1. In0.1875Al0.25Ga0.5625P/In0.3125Al0.6875As0.5P0.5 heterojunction, pseudomorphic on GaP(001): ML-HSE06 with spin–orbit coupling (remark: this method failed a lab check) hole barrier from the first layer into the second -0.19 eV